# Values estimated by a neural network for real and hypothetical materials

[ML-hybrid DFT (HSE06)] W₂MoSe₃S₃ (Cmc2₁): estimated E_gap with SO coupling = 1.23 eV
[ML-r2SCAN+rVV10] Cs2CdTeS (P3m1), at 300 K: median τ of heat-carrying phonons = 7.2 ps
[ML-HSE06 + SOC] interface of GaAsP (P content 43.75%) with GaAsSb (Sb content 18.75%) (substrate: GaAs(001)): estimated E_g(GaAs₀.₈₁₂₅Sb₀.₁₈₇₅) = 1.00 eV
[ML-DFT (r2SCAN)] Sc₄InIr₂Cu (R3̄m): reflectance (λ = 550 nm) = 34.5 %
[ML-r2SCAN shifted to the HSE06 gap] Ba₃InMoO₇ (P2₁2₁2): refractive index at a wavelength of 589 nm = 2.24
[ML-r2SCAN+rVV10] CrGe₃P₅ (P23): DOS(E_F) = 0.141 per eV per atom
[ML-DFT (r2SCAN)] Zr3S (I-4): elastic stiffness C13 = 88 GPa
[ML-DFT (r2SCAN)] MgAlGe (Imm2): best-axis ρλ = 10.1 ×10⁻¹⁶ Ω m²
[ML-DFT (r2SCAN)] Ca2Y3Pd4 (P21/c): density of states at the Fermi energy including spin-orbit interaction = 0.597 per eV per atom
[ML-DFT (r2SCAN)] Y2TiNiCu2Al3 (Amm2): longitudinal wave velocity = 5.62 km/s
[ML-r2SCAN+rVV10 shifted to the HSE06 gap] NaLi₃Bi₄Pb₄O₁₂ (Cc): lowest photon energy with direct absorption coefficient α_dir ≥ 10 μm⁻¹ = 3.61 eV
[ML-DFT (r2SCAN)] Ti6ZnCo (Pm-3): maximum spin moment within an atomic sphere = 1.08 Bohr magnetons